1. InTaO4(010)–Ag(111) interface: ML-r²SCAN+rVV10 (remark: this method failed a lab check) work of separation W_sep 1.00 J m-2
2. Ga2AsSb(001)/TaN interface: ML-DFT (r2SCAN) interface energy per unit area -0.38 J m-2
3. MgZnSe2 (I-42d), interstitial Mg, in the growth that favours it most: ML-r²SCAN+rVV10 with HSE06 band edges (remark: further charges may be stable) formation energy with the Fermi level at midgap 1.49 eV
4. a-SiO2/(Nb,U)O_x/a-HfO2 (Nb:U = 75:25 in the interlayer): ML-DFT (r2SCAN) (remark: a learned potential made the glass; this method failed a lab check; the HfO2 is largely crystalline) ΔV_th -0.259 V
5. Pr3NbO4I6 (P63/m, No. 176): ML-r²SCAN+U (remark: without LO-TO splitting) top zone-centre optical mode 714 cm^-1
6. Tm2CoMo3O13 (Pbcn, No. 60): ML-hybrid DFT (HSE06) (remark: 4f levels left out) estimated energy gap 3.82 eV
7. La3CrBr4 (110) (I4/m, No. 87): ML-r²SCAN+rVV10 surface energy per unit area 0.30 J m-2
8. LaAuF6 (P4/mmm, No. 123): ML-DFT (r2SCAN) formation energy -2.76 eV/atom
9. Y2Mo3O12 (P-421m, No. 113), at 300 K: ML-r²SCAN+rVV10 isotope-pure lattice thermal conductivity (LTC) 1.27 W m-1 K-1
10. GaScN2 (P-4m2, No. 115), at 300 K: ML-DFT (r2SCAN) isotope-pure lattice thermal conductivity (LTC) 66 W m-1 K-1
11. La3Y3Al2Si10N20O2 (Cc): ML-r²SCAN+rVV10 shear modulus of elasticity 102 GPa
12. P (Cmce, No. 64), point defect H_i: ML-hybrid DFT (HSE06) (remark: further charges may be stable) (+1/0) CTL above the VBM 0.22 eV
13. CuZn(110) on Cu2O(111) (cuprite structure): ML-r²SCAN+rVV10 (remark: this method failed a lab check) work of separation W_sep 1.90 J m-2
14. Co3Ni3Cu (P6/mmm, No. 191): ML-DFT (r2SCAN) estimated energy gap 0.00 eV
15. MgCdTe2 (P-4m2): ML-GW (G₀W₀@r²SCAN) estimated energy gap 2.85 eV
16. MnPdP (Pnma, No. 62): ML-DFT (r2SCAN) estimated energy gap 0.00 eV